Estimates from a network trained on simulations for known or invented materials (not calculations):

[ML-r²SCAN] Ba1 Ca3 Ni1 O20 Sm8 Sr3 (130) surface [Fmm2], from the bulk band edges (remark: 4f levels left out): ionization potential = 3.97 eV
[ML-r²SCAN] Pd3Mg4Al4 [Immm]: estimated energy gap = 0.00 eV
[ML-r²SCAN] YCu2As2 [P4/nmm], (111) surface: work function φ = 4.17 eV
[ML-r2SCAN+U and HSE06] As2 In1 Ni2 O12 Pb1 Ta1 [P-1]: static relative permittivity = 20.5
[ML-r²SCAN] Ca1 In2 Pt2 [P4/mmm]: heat of formation = -0.75 eV atom⁻¹
[ML-r²SCAN] Au2 Mg1 Y1 (331) surface [Fm-3m]: work function φ = 3.55 eV
[ML-r²SCAN] Co1 In5 Zr6 [P-3m1]: bulk modulus B = 99 GPa
[ML-HSE06] Ga2 Se4 Sr1 [Cccm], neutral point defect V_Sr, Sr-rich regime: formation energy = 7.08 eV